## FeCrRhO4 (space group Cm)
ML-r2SCAN+U results
mh*: 4.8 m₀

## CaTiO3 (space group P4mm)
ML-r2SCAN results
mh*: 1.50 m₀